# Values estimated by a neural network for possibly hypothetical materials

We ran ML-r2SCAN+U on Sn/Ga site exchange in GaSnO3 (P-31m) (charge: 0) and found that its E_f (close antisite pair) is 1.49 eV.

We ran ML-DFT-r2SCAN on Cu/W site exchange in WCu (Pmma) (charge: 0) and found that its E_f (close antisite pair) is 1.39 eV.

When Ni/Si site exchange in LaNi2Si2 (I4/mmm) (charge: 0) is calculated with ML-DFT-r2SCAN, the E_f (close antisite pair) is 1.57 eV.

We ran ML-r2SCAN+rVV10 on Sn/Ba site exchange in BaSn2O3 (Pcca) (charge: 0) and found that its E_f (close antisite pair) is 2.27 eV.